# Learned estimates of DFT results for known or invented materials (not simulated directly)

| crystal | space group | method | elastic shear modulus [GPa] |
|---|---|---|---|
| Li2SnSrTe4 | I-42m, tetragonal | ML-DFT (r2SCAN) | 13 |